Machine-learning estimates, not calculations

β-Si3N4, Cd_i diffusion, q = 0; surrogate HSE06; migration barrier: 0.09 eV
3C-SiC, C-vacancy-assisted migration of C-site K, q = -1; ML-predicted HSE06; migration barrier: 4.67 eV